ML-r2SCAN and HSE06 predicts that orthorhombic CaZnZr2N4 (space group Cmcm, No. 63) has a static dielectric constant ε0 of 85.
ML-r2SCAN+U and HSE06 predicts that monoclinic SrMoO3 (space group P2_1/c, No. 14) has a static dielectric constant ε0 of 24.4.